A fitted model's guesses for possibly hypothetical materials

We ran ML-r2SCAN on BiZr7W16O64 (R3) and found that its vibrational free energy F_vib at T = 298 K is 32 meV per atom. When BCoTa (#62) is calculated with ML-r2SCAN, the vibrational free energy F_vib at T = 298 K is 27 meV per atom. When B₂O₆SnZn (#148) is calculated with ML-r2SCAN+U, the vibrational free energy F_vib at T = 298 K is 81 meV per atom. When B₂Se₄Zn (#227) is calculated with ML-r2SCAN+rVV10, the vibrational free energy F_vib at T = 298 K is 12 meV per atom.